Estimates for ideal, clean interfaces

With ML-estimated r2SCAN+rVV10, we obtain for Immm Nb3B4 (001) deposited on P4_2/mnm TaO2 (110) an interfacial work of separation of 2.55 J m-2.

Calculations on Fd-3m SrPd2 (100) deposited on P-43m Cu3TaSe4 (100) with ML-estimated r2SCAN+rVV10 (remark: this method failed a lab check: work of separation) yield an interfacial work of separation of 1.73 J m-2.